SeTe6Cl3 (space group R-3c); ML-r2SCAN+rVV10; hole effective mass m_p* 1.2 m_0
Sr3FeVO7 (space group I4mm, No. 107); ML-r2SCAN+U; predicted E_g 0.8 eV
a-Se-As-Ge (28 at.% As and 24 at.% Ge, balance Se); ML-HSE (remark: a learned potential made the glass); predicted energy gap excluding band tails 2.0 eV
CuZnMnSnO4 (space group I-4, No. 82), T/K = 300; ML-r2SCAN+rVV10; lattice contribution to thermal conductivity in the isotopically pure limit 2.0 W/(m·K)
MnRh5 (space group Cmmm, No. 65); ML-r²SCAN; ħω_p 4.5 eV
Ag4Y3 (space group P4/mmm, No. 123); ML-r²SCAN; bulk modulus B 73 GPa
HfLaPt4 (space group F-43m, No. 216); ML-r²SCAN; bulk modulus B 187 GPa
1T-TaS2 contact to ML MoS2; ML-r2SCAN+rVV10 with HSE06 band edges (remark: this method failed a lab check); n-type SBH 1.1 eV